| formula | space group | case | theory | remark | charge-state transition level (+/0) referenced to the VBM [eV] |
|---|---|---|---|---|---|
| barium platinum phosphide BaPt<sub>2</sub>P<sub>3</sub> | P2<sub>1</sub>/c | Se incorporated on the P sublattice | ML-DD-RSH-CAM | further charges may be stable | 0.40 |
| zinc cadmium mercury selenide ZnCdHg<sub>2</sub>Se<sub>4</sub> | I-42m | Co incorporated on the Cd sublattice | ML-DD-RSH-CAM | further charges may be stable | 0.19 |
| magnesium tin arsenide MgSnAs<sub>2</sub> | I-42d | Rh incorporated on the Mg sublattice | ML-r2SCAN+rVV10 with HSE06 band edges | further charges may be stable | 0.49 |
| InAl3N4 | Pmn21 | interstitial Al | ML-r2SCAN with HSE06 band edges | further charges may be stable | 3.67 |
| MgSb2O4 | P42/mbc | Cr on Mg's site | ML-HSE06 | further charges may be stable | 2.35 |
| cadmium zinc telluride CdZnTe<sub>2</sub> | Cm | Li incorporated on the Cd sublattice | ML-HSE06 | further charges may be stable | 0.01 |
| BaAgTeF | P4/nmm | Sb incorporated on the Te sublattice | ML-HSE06 | further charges may be stable | 0.18 |
| cadmium magnesium fluoride Cd<sub>2</sub>Mg<sub>3</sub>F<sub>10</sub> | C2/m | O incorporated on the F sublattice | ML-HSE06 | further charges may be stable | 1.18 |
| NdBN<sub>3</sub>H<sub>3</sub> | P6<sub>3</sub>/m | Mg incorporated on the H sublattice | ML-r2SCAN with HSE06 band edges | further charges may be stable; 4f levels left out | 2.82 |
| CdZn3S4 | P-43m | interstitial Zn | ML-r2SCAN with HSE06 band edges | further charges may be stable | 2.55 |
| gallium aluminum oxide GaAlO<sub>3</sub> | R-3c | Ti incorporated on the Al sublattice | ML-HSE06 | further charges may be stable | 3.99 |
| sodium cadmium oxide Na<sub>14</sub>Cd<sub>2</sub>O<sub>9</sub> | P-3 | N incorporated on the O sublattice | ML-HSE06 | further charges may be stable | 0.85 |
| Ba(OH)Br | Pnma | Br vacancy | ML-r2SCAN with HSE06 band edges | further charges may be stable | 4.63 |
| tin oxide SnO<sub>2</sub> | P4<sub>2</sub>/mnm | Ca incorporated on the Sn sublattice | ML-HSE06 | further charges may be stable | 0.31 |
| PdSe<sub>2</sub>O<sub>5</sub> | C2/c | Cl incorporated on the O sublattice | ML-r2SCAN+rVV10 with HSE06 band edges | further charges may be stable | 1.89 |
| Zn2Si2S6 | C2/m | Cl on S's site | ML-HSE06 | further charges may be stable | 2.52 |
| bismuth tantalum oxide Bi<sub>4</sub>Ta<sub>2</sub>O<sub>11</sub> | P-1 | W incorporated on the Ta sublattice | ML-HSE06 | further charges may be stable | 2.97 |
| aluminum nitride AlN | P6<sub>3</sub>mc | Si incorporated on the Al sublattice | ML-HSE06 | further charges may be stable | 5.41 |
| IrSbS | Pbca | Co incorporated on the S sublattice | ML-HSE06 | further charges may be stable | 0.40 |
| cesium palladium fluoride Cs<sub>2</sub>PdF<sub>6</sub> | Fm-3m | Cs interstitial | ML-DD-RSH-CAM | further charges may be stable | 6.11 |
| K<sub>2</sub>Ge<sub>3</sub>C<sub>5</sub> | P2/m | Mg incorporated on the C sublattice | ML-HSE06 | further charges may be stable | 0.56 |
| BPS<sub>4</sub> | I222 | Br incorporated on the S sublattice | ML-r2SCAN+rVV10 with HSE06 band edges | further charges may be stable | 1.32 |
| indium gallium arsenide In<sub>3</sub>GaAs<sub>4</sub> | P-43m | O incorporated on the As sublattice | ML-r2SCAN+rVV10 with HSE06 band edges | further charges may be stable | 0.54 |
| Cd<sub>3</sub>SeS<sub>2</sub> | Cmc2<sub>1</sub> | S interstitial | ML-r2SCAN with HSE06 band edges | further charges may be stable | 0.50 |
| BaHf(PO<sub>4</sub>)<sub>2</sub> | P-1 | antisite Hf on the Ba sublattice | ML-r2SCAN with HSE06 band edges | further charges may be stable | 5.28 |
| SrY<sub>2</sub>Si<sub>3</sub>O<sub>10</sub> | P-1 | Mg incorporated on the Y sublattice | ML-r2SCAN with HSE06 band edges | further charges may be stable | 0.86 |
| cesium cadmium tin selenide Cs<sub>2</sub>Cd<sub>5</sub>SnSe<sub>8</sub> | P2<sub>1</sub>/m | In incorporated on the Cd sublattice | ML-r2SCAN with HSE06 band edges | further charges may be stable | 1.60 |
| cadmium sulfide CdS | P6<sub>3</sub>mc | Tm incorporated on the Cd sublattice | ML-r2SCAN+rVV10 with HSE06 band edges | further charges may be stable; 4f levels left out | 2.15 |
| KTlO2 | R-3m | interstitial H | ML-HSE06 | further charges may be stable | 2.08 |
| BaGa2O4 | P21/c | Ga on Ba's site | ML-DD-RSH-CAM | further charges may be stable | 4.40 |
| rubidium telluride Rb<sub>2</sub>Te<sub>3</sub> | Pnma | interstitial H atom | ML-r2SCAN+rVV10 with HSE06 band edges | further charges may be stable | 0.62 |
| YLu<sub>2</sub>Sc<sub>3</sub>Te<sub>3</sub>O<sub>18</sub> | I4mm | Zr incorporated on the Sc sublattice | ML-r2SCAN with HSE06 band edges | further charges may be stable | 3.45 |